Calculated results with some random noise added

crystal & space group & system & method & remark & result \\
\hline
α-Al2O3 & - & Ca on Al's site next to Ca on Al's site & approximate HSE06 & the host may rearrange around Ca_Al–Ca_Al(+2); the host may rearrange around Ca_Al–Ca_Al(+1) & transition level below conduction band (+2/+1) 7.41 eV \\
2H-WSe2 & - & V_Se-V_Se complex & approximate HSE06 & - & distance of the 0/-1 level below the conduction band 0.09 eV \\
wurtzite BeO & - & complex of F substituting for O and a missing O atom & approximate HSE06 & - & +3/+1 thermodynamic level below the CBM 5.59 eV \\
HfZrO4 & Pc & Mg on Hf's site next to W on Hf's site, an ordered alloy & approximate HSE06 & some electrons of Mg_Hf–W_Hf(-5) may be the host's own; Mg_Hf–W_Hf(-5) may not be converged & CBM-referenced depth of ε(-3/-5) 0 eV \\
monoclinic HfO2 & - & indium replacing a hafnium atom next to a scandium atom occupying a hafnium site & approximate HSE06 & - & transition level below conduction band (-1/-2) 4.96 eV \\
rhombohedral LaAlO3 & R-3c & interstitial H paired with a vacancy on the Al sublattice at nearest-neighbour distance & approximate HSE06 & the host may rearrange around v_Al–H_i(+2); the host may rearrange around v_Al–H_i(+1) & +2/+1 thermodynamic level below the CBM 4.41 eV \\
monoclinic Ga2O3 & - & complex of the Be_Ga substitutional defect and Ti substituting for Ga at nearest-neighbour separation & approximate HSE06 & - & depth of the +1/0 level below the CBM 3.08 eV \\
4H-SiC & - & nearest-neighbour pair of the Ti_Si substitutional defect and the F_C substitutional defect & approximate HSE06 & - & energy of the +1/0 transition below the conduction band bottom 1.19 eV \\
wurtzite AlN & P63mc & O_N-Zr_Al pair & approximate HSE06 & - & -1/-2 transition level relative to the CBM (downward) -0.38 eV \\
rutile SnO2 & - & F substituting for O next to a Zn atom occupying a Sn site & approximate HSE06 & - & transition level below conduction band (+1/0) 2.07 eV \\
wurtzite GaN & P63mc & C_N-O_N pair & approximate HSE06 & - & energy of the +1/0 transition below the conduction band bottom 3.51 eV \\